Predictions of a model fitted to DFT for known or invented materials:

| Compound | Functional | Density [g/cm³] |
|---|---|---|
| melt-quenched amorphous Al0.66Si0.34O1.074N0.397 | an ML model of a learned potential | 2.84 |
| melt-quenched amorphous 70.1SiO2·18.8Ta2O5·11Sc2O3 | an ML model of a learned potential | 3.93 |
| melt-quenched amorphous 63SiO2·17.1Al2O3·11La2O3·8.9Ta2O5 | an ML model of a learned potential | 3.80 |
| melt-quenched amorphous Ge18Sb46Te18Se18 | an ML model of a learned potential | 5.62 |